ZnGa₂SiAs₄ in I4̄2m, Ru_Zn by ML-r²SCAN with HSE06 band edges (remark: further charges may be stable) -> transition level above valence band (+1/0) 0.46 eV
Sc2W3O12 in Pbcn, interstitial O by ML-DFT-HSE06 (remark: further charges may be stable) -> transition level above valence band (+1/0) 1.05 eV
CaSbO₄ in C2/c, Sb_Ca by ML-DFT-HSE06 (remark: further charges may be stable) -> transition level above valence band (+1/0) 2.59 eV
Zn2OSe in I-42d, interstitial O by ML-DFT-HSE06 (remark: further charges may be stable) -> transition level above valence band (+1/0) 0.38 eV
Cs2Ni3S4 in P63/mmc, F on S's site by ML-r²SCAN+rVV10 with HSE06 band edges (remark: further charges may be stable) -> transition level above valence band (+1/0) 0.86 eV
MgGe₂O₅ in Cmce, Mgᵢ by ML-r²SCAN with HSE06 band edges (remark: further charges may be stable) -> transition level above valence band (+1/0) 4.38 eV
NaLiSr₄BiAsTe₂ in Pmmn, Te_Bi by ML-DFT-HSE06 (remark: further charges may be stable) -> transition level above valence band (+1/0) 1.54 eV
Sr6CaZr(BO3)6 in R-3, La on Ca's site by ML-r²SCAN with HSE06 band edges (remark: further charges may be stable) -> transition level above valence band (+1/0) 4.76 eV
SiO2 in C2221, interstitial H by ML-r²SCAN with HSE06 band edges (remark: further charges may be stable) -> transition level above valence band (+1/0) 4.81 eV
La₃Au₃Bi₄ in I4̄3d, Mo_Bi by ML-r²SCAN+rVV10 with HSE06 band edges (remark: further charges may be stable) -> transition level above valence band (+1/0) 0.25 eV
bismuth vanadate in P2₁/c, vanadium self-interstitial by ML-r²SCAN with HSE06 band edges (remark: further charges may be stable) -> transition level above valence band (+1/0) 2.94 eV
ordered Mg₀.₂₅Hg₀.₇₅Te in P4̄3m, Al_Mg by ML-DFT-HSE06 (remark: further charges may be stable) -> transition level above valence band (+1/0) 0.78 eV
Lu2Si2O7 in C2/m, Zr on Lu's site by ML-DFT-HSE06 (remark: further charges may be stable) -> transition level above valence band (+1/0) 5.34 eV
Mg₅OS₄ in I4/mmm, Sᵢ by ML-DFT-HSE06 (remark: further charges may be stable) -> transition level above valence band (+1/0) 0.82 eV
ordered CdS₀.₅Se₀.₅ in P3m1, Sᵢ by ML-r²SCAN+rVV10 with HSE06 band edges (remark: further charges may be stable) -> transition level above valence band (+1/0) 0.37 eV
MgGa2SiN4 in I-42m, Te on N's site by ML-DFT-HSE06 (remark: further charges may be stable) -> transition level above valence band (+1/0) 3.93 eV
Mg₂Cd₃Hg₅Se₅S₅ in C2/c, S_Hg by ML-DFT-HSE06 (remark: further charges may be stable) -> transition level above valence band (+1/0) 0.43 eV
CeHS in P63/mmc, As on S's site by ML-r²SCAN with HSE06 band edges (remark: further charges may be stable) -> transition level above valence band (+1/0) 0.49 eV
germylrubidium in R3m, V_H by ML-r²SCAN with HSE06 band edges (remark: further charges may be stable) -> transition level above valence band (+1/0) 0.94 eV
silver indium selenide in I4̄2d, Sn_In by ML-r²SCAN+rVV10 with HSE06 band edges (remark: further charges may be stable) -> transition level above valence band (+1/0) 0.92 eV
Cu3Ga3Te4Se2 in C2, Si on Ga's site by ML-DD-RSH-CAM (remark: further charges may be stable) -> transition level above valence band (+1/0) 1.48 eV
CuCdAlTe3 in Cm, Sb on Cu's site by ML-DD-RSH-CAM (remark: further charges may be stable) -> transition level above valence band (+1/0) 1.03 eV
CuAsO₄ in C2/m, Ir_Cu by ML-r²SCAN+rVV10 with HSE06 band edges (remark: further charges may be stable) -> transition level above valence band (+1/0) 1.33 eV
antiperovskite Sr₃BiN, Zr_Bi by ML-r²SCAN+rVV10 with HSE06 band edges (remark: further charges may be stable) -> transition level above valence band (+1/0) 0.35 eV